These calculated values have been blurred a little, so none is exact.

At the approximate r2SCAN level, the migration energy (E_m) for three-dimensional transport for vacancy-mediated S diffusion on the O sublattice in tetragonal strontium titanium trioxide (I4/mcm, q=+2) is about 0.58 eV.
The approximate r2SCAN data give the migration energy (E_m) for three-dimensional transport for vacancy-mediated Sn diffusion on the Ni sublattice in fcc nickel (Fm-3m) as 0.95 eV.
Q: What is the approximate r2SCAN migration energy (E_m) for three-dimensional transport for interstitial C (C_i) diffusion in zinc-blende gallium monoarsenide (F-43m, q=0, unpaired electrons: 2) (remark: The search reached its limit of time before it had tried every likely hop, so a lower path is likelier than usual; If the spin changes on the way, to 0 unpaired electrons, the barrier in r2SCAN could be as low as 0.86 eV; If the spin changes on the way, to 0 unpaired electrons, the barrier in HSE06 could be as low as 0.87 eV)? A: 1.0 eV.
Note on vacancy-mediated In diffusion on the B sublattice in zinc-blende boron nitride (F-43m, q=-3): migration energy (E_m) for three-dimensional transport with approximate r2SCAN is about 3.55 eV.
Method: approximate r2SCAN; property: migration energy (E_m) for three-dimensional transport; structure: interstitial Cl (Cl_i) diffusion in zinc-blende aluminium arsenide (F-43m, q=-1) (remark: r2SCAN's barrier changed by -0.40 eV from the smaller supercell to the larger, so it may not be converged in the cell's size); value: about 1.54 eV.
Estimated migration energy along [0 0 1] for interstitial Cu (Cu_i) diffusion in zircon-type ZrSiO4 (I41/amd, q=+2, unpaired electrons: 1) (approximate HSE06): 0.3 eV.
Note that the approximate HSE06 migration energy along [0 1 0] for interstitial Sb (Sb_i) diffusion in β-gallium sesquioxide (C2/m, q=+3) is 1.03 eV.
The migration barrier within the (0 0 1) plane that approximate HSE06 assigns to interstitial He (He_i) diffusion in tetragonal tin(II) oxide (P4/nmm, q=0) is about 0.73 eV.
Question: For vacancy-mediated O diffusion on the Si sublattice in 3C-carborundum (F-43m, q=-2, unpaired electrons: 2) (remark: If the spin changes on the way, to 0 unpaired electrons, the barrier in r2SCAN could be as low as 6.79 eV; If the spin changes on the way, to 0 unpaired electrons, the barrier in HSE06 could be as low as 6.85 eV; In r2SCAN, in the smaller cell, this record's own spin lies at only 7.41 eV at the highest saddle of the path with 0 unpaired electrons), what is the migration energy (E_m) for three-dimensional transport in approximate HSE06? Answer: about 8.54 eV.
Next is interstitial Sb (Sb_i) diffusion in zinc-blende aluminium arsenide (F-43m, q=-1) (remark: In r2SCAN a form with the displaced host atom further from the guest, or the host further rearranged, lies up to 0.6 eV below the lowest compact form), where approximate r2SCAN puts the migration energy (E_m) for three-dimensional transport at 0.54 eV.
The value we adopt for the approximate r2SCAN migration energy (E_m) for three-dimensional transport of interstitial S (S_i) diffusion in zinc-blende aluminium arsenide (F-43m, q=0) is about 0.93 eV.
